Values estimated by a neural network for real and hypothetical materials.

Calculations on the LaAlO3–KTa0.75Nb0.25O3 heterointerface, pseudomorphic on CaTiO3(001) with an ML model of a dielectric-dependent hybrid + spin-orbit coupling (remark: this method failed a lab check) yield a conduction band offset (KTa0.75Nb0.25O3 relative to LaAlO3) of -2.19 eV.

Calculations on the KTaO3–PbHfO3 heterointerface, pseudomorphic on YLuO3(001) with an ML model of a dielectric-dependent hybrid + spin-orbit coupling (remark: this method failed a lab check) yield a conduction band offset (PbHfO3 relative to KTaO3) of 0.34 eV.

With an ML model of a dielectric-dependent hybrid + spin-orbit coupling, we obtain for the PbZrO3–KTa0.5Nb0.5O3 heterointerface, pseudomorphic on SrTiO3(001) (remark: this method failed a lab check) a conduction band offset (KTa0.5Nb0.5O3 relative to PbZrO3) of -0.91 eV.

With an ML model of a dielectric-dependent hybrid + spin-orbit coupling, we obtain for the β-Al0.75In0.5Ga0.75O3–β-Al0.75In0.25GaO3 heterointerface, pseudomorphic on β-Al1.25Ga0.75O3(001) (remark: this method failed a lab check) a conduction band offset (β-Al0.75In0.25GaO3 relative to β-Al0.75In0.5Ga0.75O3) of 0.50 eV.

Calculations on the SrZr0.5Sn0.5O3–PbSnO3 heterointerface, pseudomorphic on SrSnO3(001) with an ML model of a dielectric-dependent hybrid + spin-orbit coupling (remark: this method failed a lab check) yield a conduction band offset (PbSnO3 relative to SrZr0.5Sn0.5O3) of -2.52 eV.

With an ML model of a dielectric-dependent hybrid + spin-orbit coupling, we obtain for the β-Ga2O3–β-(Al0.125Ga0.875)2O3 heterointerface, pseudomorphic on β-AlGaO3(010) (remark: this method failed a lab check) a conduction band offset (β-Al0.25Ga1.75O3 relative to β-Ga2O3) of 0.26 eV.

With an ML model of a dielectric-dependent hybrid + spin-orbit coupling, we obtain for the AgNbO3–PbZr0.25Ti0.75O3 heterointerface, pseudomorphic on Ba0.5Sr0.5Zr0.75Hf0.25O3(001) (remark: this method failed a lab check) a conduction band offset (PbZr0.25Ti0.75O3 relative to AgNbO3) of 0.39 eV.

With an ML model of a dielectric-dependent hybrid + spin-orbit coupling, we obtain for β-In0.5Ga1.5O3/β-Al0.25Ga1.75O3 on β-Ga2O3(010) (remark: this method failed a lab check) a conduction band offset (β-Al0.25Ga1.75O3 relative to β-In0.5Ga1.5O3) of 0.75 eV.

Calculations on the LaGaO3–Y0.5Bi0.5GaO3 heterointerface, pseudomorphic on YGa0.75Lu0.25O3(001) with an ML model of a dielectric-dependent hybrid + spin-orbit coupling (remark: this method failed a lab check) yield a conduction band offset (Y0.5Bi0.5GaO3 relative to LaGaO3) of -0.55 eV.

Calculations on the β-Ga2O3–β-(Al0.125Ga0.875)2O3 heterointerface, pseudomorphic on β-Al0.5In0.25Ga1.25O3(010) with an ML model of a dielectric-dependent hybrid + spin-orbit coupling (remark: this method failed a lab check) yield a conduction band offset (β-Al0.25Ga1.75O3 relative to β-Ga2O3) of 0.23 eV.

Calculations on β-In0.25Ga1.75O3/β-Al1.5In0.5O3 on β-AlIn0.25Ga0.75O3(−201) with an ML model of a dielectric-dependent hybrid + spin-orbit coupling (remark: this method failed a lab check) yield a conduction band offset (β-Al1.5In0.5O3 relative to β-In0.25Ga1.75O3) of 1.04 eV.

With an ML model of a dielectric-dependent hybrid + spin-orbit coupling, we obtain for BiGaO3/Sr0.5Ca0.5ZrO3 on BiSc0.5In0.5O3(001) (remark: this method failed a lab check) a conduction band offset (Sr0.5Ca0.5ZrO3 relative to BiGaO3) of 1.66 eV.

With an ML model of a dielectric-dependent hybrid + spin-orbit coupling, we obtain for the β-(Al0.375Ga0.625)2O3–β-AlIn0.5Ga0.5O3 heterointerface, pseudomorphic on β-AlGaO3(001) (remark: this method failed a lab check) a conduction band offset (β-AlIn0.5Ga0.5O3 relative to β-Al0.75Ga1.25O3) of -0.66 eV.

Calculations on the Ca0.5Pb0.5SnO3–Sr0.5Ca0.5Sn0.75Ge0.25O3 heterointerface, pseudomorphic on SrTiO3(001) with an ML model of a dielectric-dependent hybrid + spin-orbit coupling (remark: this method failed a lab check) yield a conduction band offset (Sr0.5Ca0.5Sn0.75Ge0.25O3 relative to Ca0.5Pb0.5SnO3) of -0.43 eV.

Calculations on the β-AlIn0.5Ga0.5O3–β-(In0.25Ga0.75)2O3 heterointerface, pseudomorphic on β-In0.5Ga1.5O3(−201) with an ML model of a dielectric-dependent hybrid + spin-orbit coupling (remark: this method failed a lab check) yield a conduction band offset (β-In0.5Ga1.5O3 relative to β-AlIn0.5Ga0.5O3) of -0.43 eV.

Calculations on LaLuO3/BaTiO3 on CaHfO3(001) with an ML model of a dielectric-dependent hybrid + spin-orbit coupling (remark: this method failed a lab check) yield a conduction band offset (BaTiO3 relative to LaLuO3) of -3.58 eV.

With an ML model of a dielectric-dependent hybrid + spin-orbit coupling, we obtain for KNbO3/PbHfO3 on K0.5Ag0.5TaO3(001) (remark: this method failed a lab check) a conduction band offset (PbHfO3 relative to KNbO3) of 0.90 eV.

Calculations on the β-(Al0.75Ga0.25)2O3–β-Ga2O3 heterointerface, pseudomorphic on β-Al0.5In0.25Ga1.25O3(001) with an ML model of a dielectric-dependent hybrid + spin-orbit coupling (remark: this method failed a lab check) yield a conduction band offset (β-Ga2O3 relative to β-Al1.5Ga0.5O3) of -1.26 eV.

Calculations on the K0.5Ag0.5Nb0.5Sb0.5O3–KNbO3 heterointerface, pseudomorphic on LaGa0.25In0.75O3(001) with an ML model of a dielectric-dependent hybrid + spin-orbit coupling (remark: this method failed a lab check) yield a conduction band offset (KNbO3 relative to K0.5Ag0.5Nb0.5Sb0.5O3) of -0.95 eV.

Calculations on the β-Al0.5In0.25Ga1.25O3–β-AlIn0.25Ga0.75O3 heterointerface, pseudomorphic on β-Al1.25In0.5Ga0.25O3(001) with an ML model of a dielectric-dependent hybrid + spin-orbit coupling (remark: this method failed a lab check) yield a conduction band offset (β-AlIn0.25Ga0.75O3 relative to β-Al0.5In0.25Ga1.25O3) of 0.33 eV.

Calculations on PbHf0.25Ti0.75O3/SrSnO3 on SrZr0.5Sn0.5O3(001) with an ML model of a dielectric-dependent hybrid + spin-orbit coupling (remark: this method failed a lab check) yield a conduction band offset (SrSnO3 relative to PbHf0.25Ti0.75O3) of 0.13 eV.

Calculations on PbTiO3/La0.5Bi0.5GaO3 on CaTiO3(001) with an ML model of a dielectric-dependent hybrid + spin-orbit coupling (remark: this method failed a lab check) yield a conduction band offset (La0.5Bi0.5GaO3 relative to PbTiO3) of 1.32 eV.

With an ML model of a dielectric-dependent hybrid + spin-orbit coupling, we obtain for β-Al0.5Ga1.5O3/β-Al1.25In0.25Ga0.5O3 on β-Al0.25Ga1.75O3(−201) (remark: this method failed a lab check) a conduction band offset (β-Al1.25In0.25Ga0.5O3 relative to β-Al0.5Ga1.5O3) of 0.43 eV.

Calculations on the NaNbO3–PbGeO3 heterointerface, pseudomorphic on SrHf0.25Ti0.75O3(001) with an ML model of a dielectric-dependent hybrid + spin-orbit coupling (remark: this method failed a lab check) yield a conduction band offset (PbGeO3 relative to NaNbO3) of -1.58 eV.